Surrogate-model predictions

YAg(110)/ThNi$_{2}$(10$\bar{1}$1) interface
functional: estimated r²SCAN+rVV10
work per unit area to separate the interface into two free surfaces: 2.6 J m-2

interface between Al(111) and LaGaO$_{3}$(120)
functional: estimated r²SCAN+rVV10
remark: this method failed a lab check: a work of adhesion's change between two substrates
reversible work per unit area to separate the interface into two free surfaces: 1.2 J m-2

TiSe(10$\bar{1}$0)/Ta$_{4}$N$_{5}$(001) interface
functional: estimated r²SCAN+rVV10
work per unit area to separate the interface into two free surfaces: 1.1 J m-2

Pm-3m ScRh3(100) on Fd-3m YRh2(110)
functional: estimated r²SCAN+rVV10
work per unit area to separate the interface into two free surfaces: 4.1 J m-2

ZrSi(111)/GaO$_{2}$H(100) interface
functional: estimated r²SCAN+rVV10
remark: this method failed a lab check: work of separation
work per unit area to separate the interface into two free surfaces: 0.7 J m-2

HoTl(111)/TiC(100) interface
functional: estimated r²SCAN+rVV10
work per unit area to separate the interface into two free surfaces: 2 J m-2

SrNb$_{2}$O$_{6}$(010)/AlP(110) interface
functional: estimated r²SCAN+rVV10
work per unit area to separate the interface into two free surfaces: 0.9 J m-2

Zr$_{5}$Al$_{3}$C(0001)/ThNi$_{2}$(0001) interface
functional: estimated r²SCAN+rVV10
work per unit area to separate the interface into two free surfaces: 4.3 J m-2

interface between Be(0001) and CaTiO$_{3}$(001)
functional: estimated r²SCAN+rVV10
remark: this method failed a lab check: a work of adhesion's change between two substrates
reversible work per unit area to separate the interface into two free surfaces: 1.1 J m-2

Pm-3m Pd3Sn(111) on P63/mmc Ti2AlC(0001)
functional: estimated r²SCAN+rVV10
work per unit area to separate the interface into two free surfaces: 4.2 J m-2

Ti(10$\bar{1}$0)/Cr$_{3}$C(011) interface
functional: estimated r²SCAN+rVV10
work per unit area to separate the interface into two free surfaces: 5.2 J m-2

I23 Bi12SiO20(100) on P4/nmm Ba2OTe(001)
functional: estimated r²SCAN+rVV10
work per unit area to separate the interface into two free surfaces: 0.6 J m-2

ZrGe$_{2}$(001)/Er(10$\bar{1}$0) interface
functional: estimated r²SCAN+rVV10
work per unit area to separate the interface into two free surfaces: 2.8 J m-2

NbO(110)/ScPO$_{4}$(100) interface
functional: estimated r²SCAN+rVV10
remark: this method failed a lab check: work of separation
work per unit area to separate the interface into two free surfaces: 1.4 J m-2

CuAl(001)/CoGa$_{3}$(001) interface
functional: estimated r²SCAN+rVV10
work per unit area to separate the interface into two free surfaces: 2.6 J m-2

CoGe$_{2}$(110)/NbFeSb(110) interface
functional: estimated r²SCAN+rVV10
remark: this method failed a lab check: work of separation
work per unit area to separate the interface into two free surfaces: 3 J m-2